Surrogate-model predictions for known or invented materials

We ran ML-DFT-r2SCAN on La2AuPt3Zn4 in P-4m2, No. 115 and found that its mean sound speed is 1.44 km/s.
We ran ML-DFT-r2SCAN on Y3Mg8Sc4Ru9 in Pmmn, No. 59 and found that its mean interband ε2 from 800 to 2500 nm is 40.1.
When YbZr4W8 in I4/mmm, No. 139 is calculated with ML-DFT-r2SCAN, the elastic constant (C13) is 128 GPa.
We ran ML-DFT-r2SCAN on Ca3NiAu in C2/m, No. 12 and found that its vibrational free energy (50 K) is 21.9 meV/atom.